Approximate values: calculated results with some random noise added.

Approximate r2SCAN | the Co–vacancy pair moving on the Cu sublattice in Cu | vacancy formation energy | 1.2 eV
Property: vacancy formation energy; system: the vanadium–vacancy pair moving on the Rh sublattice in Rh; approximate r2SCAN value: about 1.46 eV.
Property: vacancy formation energy; system: the Pt–vacancy pair moving on the W sublattice in W; approximate r2SCAN value: about 3.61 eV.
Question: For the Sn–vacancy pair moving on the Ir sublattice in Ir, what is the vacancy formation energy in approximate r2SCAN? Answer: 1.56 eV.
Question: For the Ti–vacancy pair moving on the Ag sublattice in Ag, what is the vacancy formation energy in approximate r2SCAN? Answer: 1.0 eV.
Density functional theory with approximate r2SCAN puts the vacancy formation energy for the Si–vacancy pair moving on the Ag sublattice in Ag at 0.82 eV.
In the approximate r2SCAN description of vanadium migration by the vacancy mechanism in Ni (Fm-3m, fcc, on Ni's site, paired with a vacancy of Ni), the vacancy formation energy is 1.1 eV.
Note that the approximate r2SCAN vacancy formation energy for the Pd–vacancy pair moving on the Ti sublattice in hcp Ti (P6₃/mmc, No. 194) is 2.53 eV.
For the In–vacancy pair moving on the Ti sublattice in hcp Ti (P6₃/mmc, No. 194), approximate r2SCAN gives the vacancy formation energy as about 2.4 eV.
If approximate r2SCAN is used for Ga migration by the vacancy mechanism in Au (Fm-3m, fcc, on Au's site, paired with a vacancy of Au), the resulting vacancy formation energy is about 0.8 eV.
Within the approximate r2SCAN approximation, the vacancy formation energy for Mo migration by the vacancy mechanism in Ta (Im-3m, bcc, on Ta's site, paired with a vacancy of Ta) takes the value about 3.19 eV.
Using approximate r2SCAN, we find that the vacancy formation energy for the Mg–vacancy pair moving on the Ir sublattice in Ir is about 1.7 eV.
